Pnnm Bi2O2S(021) on P42/mnm SiO2(100), fit 2 / ML-r2SCAN+rVV10 with HSE06 band edges / valence offset (film less substrate) 4.03 eV
As-S-Se-Te glass (26 at.% S, 20 at.% Se and 17 at.% Te, balance As) / ML-r2SCAN+D3 (remark: a learned potential made the glass) / formation energy 0.00 eV/atom
C32H26N2 (P-1) / ML-r2SCAN / static dielectric constant 3.86
PtSn4/O-terminated diamond (001) interface / ML-r2SCAN with HSE06 band edges (remark: this method failed a lab check) / electron barrier 3.40 eV
SiAlYON glass (22.2 at.% Si, 10.2 at.% Al, 5.3 at.% Y, 51.7 at.% O and 10.6 at.% N) / ML-r2SCAN (remark: a learned potential made the glass) / estimated gap with tail states 3.81 eV
rhombohedral ordered ThTe0.5Se0.5 (#166) / ML-r2SCAN+rVV10 / formation energy -1.52 eV per atom
TiGe3 (I4/mmm), (100) surface / ML-RPBE / adsorption energy of CO by RPBE -1.00 eV
hexagonal CaPbCdF6 (#174) / ML-r2SCAN+rVV10 / shear modulus 33.2 GPa
amorphous Hf0.7Si0.3O2 on Si3Ge / ML-r2SCAN with hybrid band edges (remark: a learned potential made the glass; this method failed a lab check) / electron barrier 2.11 eV
amorphous Sr39Si36La16Al9 oxide / ML-r2SCAN (remark: a learned potential made the glass) / estimated gap with tail states 4.24 eV
orthorhombic Hf2V4TeSeO20 (#31) / ML-r2SCAN+rVV10 / estimated band gap 2.53 eV
bilayer LiNH3I / ML-r2SCAN+rVV10 (remark: this method failed a lab check) / work of separation 0.272 J/m²